| compound | space group | method | states at Fermi level [per eV per atom] |
|---|---|---|---|
| Na3La3Y4Al5Pb3 | P63/mcm | ML-r²SCAN | 0.465 |
| FeMnTmCP | #12 | ML-r²SCAN | 0.370 |